* Y3IrMg7 (P-1), Y and Ir on each other's sites, charge: 0: ML-r²SCAN energy required to interchange two atoms on nearby lattice sites 2.47 eV
* Mn4Ga24CoSi3Ge (No. 24), one cobalt and one manganese atom with their lattice sites swapped, charge: 0: ML-r²SCAN energy required to interchange two atoms on nearby lattice sites 0.05 eV